Estimated by a model fitted to DFT

ML-estimated r2SCAN+rVV10 predicts that hexagonal Mg (0001)/hexagonal SrPd5 (10-10) has a work of separation of 3.38 J/m^2.
ML-estimated r2SCAN+rVV10 gives tetragonal MoSi2 (110)/rhombohedral BaTiO3 (11-20) (remark: this method failed a lab check: work of separation) a work of separation of 1.33 J/m^2.
ML-estimated r2SCAN+rVV10 predicts that monoclinic Cu6Sn5 (001)/orthorhombic FeP2 (101) (remark: this method failed a lab check: work of separation) has a work of separation of 1.99 J/m^2.
ML-estimated r2SCAN+rVV10 predicts that MgCu2-type NdPt2 (110)/orthorhombic Ir2Si (010) has a work of separation of 3.69 J/m^2.
ML-estimated r2SCAN+rVV10 predicts that cubic MgTe2 (100)/monoclinic TiS3 (10-1) has a work of separation of 0.33 J/m^2.
ML-estimated r2SCAN+rVV10 gives monoclinic Nb6C5 (11-1)/orthorhombic Na2PtO2 (011) (remark: this method failed a lab check: work of separation) a work of separation of 2.37 J/m^2.
ML-estimated r2SCAN+rVV10 gives Fm-3m HfC(100) on Fm-3m Yb(111) a work of separation of 2.06 J/m^2.
ML-estimated r2SCAN+rVV10 gives β-Co (110)/cubic GaAs (110) (remark: this method failed a lab check: work of separation) a work of separation of 2.3 J/m^2.
ML-estimated r2SCAN+rVV10 gives trigonal La2O3 (01-11)/rhombohedral RbHoS2 (11-20) a work of separation of 0.97 J/m^2.
ML-estimated r2SCAN+rVV10 predicts that pyrochlore Bi2Ru2O7 (110)/tetragonal GeO2 (100) (remark: this method failed a lab check: work of separation) has a work of separation of 1.24 J/m^2.
ML-estimated r2SCAN+rVV10 gives I-42d CdSnAs2(110) on F-43m TaRuSb(110) a work of separation of 2.24 J/m^2.
ML-estimated r2SCAN+rVV10 predicts that TiAl3-type NbGa3 (001)/B2 HoHg (111) has a work of separation of 2.45 J/m^2.
ML-estimated r2SCAN+rVV10 gives cubic V3Sb (100)/tetragonal InBi (001) a work of separation of 2.1 J/m^2.
ML-estimated r2SCAN+rVV10 gives cubic YbHg (110)/hexagonal MgB2 (0001) a work of separation of 3.13 J/m^2.
ML-estimated r2SCAN+rVV10 predicts that γ-Ni (100)/hexagonal TaB2 (10-11) has a work of separation of 4.13 J/m^2.
ML-estimated r2SCAN+rVV10 predicts that rhombohedral KPrTe2 (10-14)/cubic SrCl2 (110) has a work of separation of 0.49 J/m^2.